Estimates, from a fitted model

Columns: ML-estimated volume per atom [Å^3]; ML-estimated highest Raman-active frequency [cm⁻¹]; ML-estimated volume modulus [GPa]; ML-estimated shear modulus G [GPa]; ML-estimated thermal conductivity κ [W/mK]
Cd6H11Sm6Co2Cl13 18.6 1042 41.7 20.6 0.91
K2TeS2O6 17.7 1035 22.7 12.5 1.29
Rb2GeAu 34 230 16.7 7.0 0.84
Dy2Tl5Ru3 21 209 97 36.5 9.5
SbICl1.96Br0.04F6 20 681 11.8 6.8 0.89
MgNi3C0.98N0.02 10.9 688 160 57 11.7
ErH5SeC4Cl2O7 13.0 3209 21.2 11.0 1.47
P5H7O2N3 12.4 2618 13.7 9.9 2.39